Rough figures, taken from calculations and perturbed at random

Within approximate HSE06, Zn on Al's site next to Zn on Al's site in wurtzite AlN is found to have a reaction energy gain for Zn_Al(-1) + Zn_Al(-1) → Zn_Al–Zn_Al(-2) of -1.09 eV.

The 1NN complex of the Si_Hf substitutional defect with a single Sc atom replacing Hf in monoclinic HfO2 (P21/c) was studied in approximate HSE06 (remark: the host may rearrange around Sc_Hf–Si_Hf(+1)), where its +1/0 level relative to the VBM equals 0.56 eV.

Within approximate HSE06, a complex of substitutional Zn on the Al sublattice and a Zn atom occupying an Al site in α-Al2O3 (R-3c) is found to have a thermodynamic +2/+1 level above the valence band of 0.17 eV.

Within approximate HSE06, a vacancy on the Si site paired with an O_i interstitial in 4H-SiC (P63mc) (remark: v_Si–O_i(0) can rearrange into a lower defect; v_Si–O_i can rearrange into a lower defect) is found to have a distance of the +1/0 level below the conduction band of 2.5 eV.

Within approximate HSE06, migration of interstitial Ru in WS2 (P63/mmc) (bulk 2H, charge 0, unpaired electrons: 2) is found to have a migration barrier (within the (0 0 1) plane) of 0.83 eV.

The first-neighbour pair formed by a vacant O site and substitutional Ga on the Ge site in rutile GeO2 was studied in approximate HSE06, where its transition level above valence band (+1/-1) equals 3.54 eV.

A complex of lithium on the magnesium site and an oxygen vacancy in MgO (Fm-3m) was studied in approximate HSE06, where its location of ε(0/-1) above the valence band edge equals 4.25 eV.

Si on C's site next to Sn on C's site in diamond (C) was studied in approximate HSE06 (remark: Si_C–Sn_C(-2) may not be converged), where its complex binding energy, Si_C(0) + Sn_C(0) + 2 e⁻ → Si_C–Sn_C(-2) equals -1.98 eV.